{"formula": "In2CS", "sg": "I-42d", "case": "interstitial indium (In(i)) diffusion, ion charge: 3, path: the easiest", "xc": "ML-HSE06 on a learned potential's paths", "migration barrier [eV]": 0.69}
{"formula": "Ba2CaBi2", "sg": "Pnma", "case": "Ca migration by the interstitial mechanism, charge: 2, path: the easiest", "xc": "ML-HSE06 on a learned potential's paths", "migration barrier [eV]": 0.55}
{"formula": "ZnScN", "sg": "Pmma", "case": "nitrogen vacancy diffusion, path: the easiest", "xc": "ML-r²SCAN on a learned potential's paths", "migration barrier [eV]": 2.31}
{"formula": "KCuHfSe3", "sg": "Pnma", "case": "Hf migration by the interstitial mechanism, charge: 2, path: the easiest", "xc": "ML-r²SCAN+rVV10 on a learned potential's paths", "migration barrier [eV]": 1.37}
{"formula": "BeZnTe2", "sg": "P-4m2", "case": "Zn migration by the vacancy mechanism, charge: 2, path: the easiest", "xc": "ML-HSE06 on a learned potential's paths", "migration barrier [eV]": 1.17}
{"formula": "CdZn4Se5", "sg": "R3m", "case": "Se migration by the interstitial mechanism, path: the easiest", "xc": "ML-r²SCAN on a learned potential's paths", "migration barrier [eV]": 0.24}
{"formula": "ZnGeN2", "sg": "I-42d", "case": "zinc vacancy diffusion, ion charge: 2, path: the easiest", "xc": "ML-r²SCAN on a learned potential's paths", "migration barrier [eV]": 1.53}
{"formula": "CdBeSe2", "sg": "Pmc21", "case": "beryllium vacancy diffusion, ion charge: 2, path: the easiest", "xc": "ML-HSE06 on a learned potential's paths", "migration barrier [eV]": 1.27}